We study BrIMg, whose ML-estimated band gap is 5.3 eV.
Right, the ML-estimated elastic constant C44 of Mn0.85Fe0.15 is 100 gigapascals.
Yb2C2O7 displays an ML-estimated Debye temperature Θ_D of 398 K.
Figure 3. Structure of Bi₂Hg₃S₄Se₂, whose ML-estimated energy gap is 1.63 eV.
The ML-estimated refractive index of Ba₀.₅₁₆Cd₀.₃₉₈Ca₀.₀₈₃₃Mn₀.₀₀₁₇F₂ is 1.5 at ambient temperature.
Typical value at room temperature, ML-estimated volume per atom of NaO₈PTa₂: 12.86 Å³ per atom